- InP/MgSe heterostructure, (001) orientation, at the in-plane lattice constant of InP: ML-HSE06 + SOC (remark: this method failed a lab check) CBM of the second layer relative to the first layer 0.79 eV
- AlAs/GaAs1−xPx (x = 0.0625) heterostructure, (001) orientation, at the in-plane lattice constant of InP: ML-HSE06 + SOC (remark: this method failed a lab check) CBM of the second layer relative to the first layer -0.34 eV
- In0.75Al0.25As0.3125P0.125Sb0.5625/HgxCd1−xTe (x = 0.375) heterostructure, (001) orientation, at the in-plane lattice constant of CdTe: ML-HSE06 + SOC (remark: this method failed a lab check) CBM of the second layer relative to the first layer 0.08 eV
- MgS1−xSex (x = 0.1875)/InxGa1−xAs (x = 0.1875) heterostructure, (001) orientation, at the in-plane lattice constant of In0.4375Ga0.5625As: ML-HSE06 + SOC (remark: this method failed a lab check) CBM of the second layer relative to the first layer -0.96 eV
- HgxZn1−xS (x = 0.5)/Si1−xSnx (x = 0.125) heterostructure, (110) orientation, at the in-plane lattice constant of Si: ML-HSE06 + SOC (remark: this method failed a lab check) CBM of the second layer relative to the first layer 0.25 eV
- Hg0.5Zn0.3125Mg0.1875S/AlAs1−xSbx (x = 0.0625) heterostructure, (001) orientation, at the in-plane lattice constant of Al0.8125Ga0.1875Sb: ML-HSE06 + SOC (remark: this method failed a lab check) CBM of the second layer relative to the first layer 0.80 eV
- In0.125Al0.5Ga0.375P/Al0.625Ga0.375As0.25Sb0.75 on InP(001): ML-HSE06 + SOC (remark: this method failed a lab check) CBM of the second layer relative to the first layer 0.55 eV
- GaAs0.4375P0.4375Sb0.125/InAs heterostructure, (001) orientation, at the in-plane lattice constant of InAs: ML-HSE06 + SOC (remark: this method failed a lab check) CBM of the second layer relative to the first layer -0.36 eV
- In0.1875Ga0.8125As0.5P0.5/GaP heterostructure, (001) orientation, at the in-plane lattice constant of GaAs: ML-HSE06 + SOC (remark: this method failed a lab check) CBM of the second layer relative to the first layer -0.08 eV
- Hg0.3125Mg0.6875Se0.125Te0.875/Hg0.375Cd0.625S0.3125Te0.6875 heterostructure, (001) orientation, at the in-plane lattice constant of MgS0.0625Te0.9375: ML-HSE06 + SOC (remark: this method failed a lab check) CBM of the second layer relative to the first layer -0.73 eV
- ZnxCd1−xSe (x = 0.375)/In0.875Al0.125As0.1875P0.8125 heterostructure, (001) orientation, at the in-plane lattice constant of InAs0.125P0.875: ML-HSE06 + SOC (remark: this method failed a lab check) CBM of the second layer relative to the first layer 0.20 eV
- AlAs/In0.5Al0.1875Ga0.3125P heterostructure, (110) orientation, at the in-plane lattice constant of Ge: ML-HSE06 + SOC (remark: this method failed a lab check) CBM of the second layer relative to the first layer 0.17 eV
- InxAl1−xP (x = 0.875)/In0.9375Al0.0625As0.8125P0.1875 heterostructure, (001) orientation, at the in-plane lattice constant of InP: ML-HSE06 + SOC (remark: this method failed a lab check) CBM of the second layer relative to the first layer -0.47 eV
- In0.75Al0.1875Ga0.0625As/AlAs1−xSbx (x = 0.875) heterostructure, (001) orientation, at the in-plane lattice constant of In0.75Al0.25As: ML-HSE06 + SOC (remark: this method failed a lab check) CBM of the second layer relative to the first layer 0.98 eV
- In0.1875Ga0.8125As0.6875Sb0.3125/In0.875Ga0.125As0.3125P0.6875 heterostructure, (001) orientation, at the in-plane lattice constant of InP: ML-HSE06 + SOC (remark: this method failed a lab check) CBM of the second layer relative to the first layer -0.06 eV
- Ge0.90625Sn0.09375/In0.125Al0.4375Ga0.4375As on InP(001): ML-HSE06 + SOC (remark: this method failed a lab check) CBM of the second layer relative to the first layer 0.49 eV